Compound	Method	Remark	Estimated Tauc gap [eV]
88Ta$_2$O$_5$–12Nb$_2$O$_5$ glass (mol%)	ML-r2SCAN with HSE06's shift	a learned potential made the glass; this method failed a lab check	4.51
amorphous Al85Mn15 oxide	ML-r2SCAN with HSE06's shift	a learned potential made the glass; this method failed a lab check	4.01